Surrogate-model predictions

The Ta-Al pair (TaSi–AlSi) in β-Si3N4 was studied in ML-HSE06, where its complex binding energy for Al_Si′ + Ta_Si′ → (Al_Si–Ta_Si)′′ (energy cost of separating the pair) equals -0.41 eV.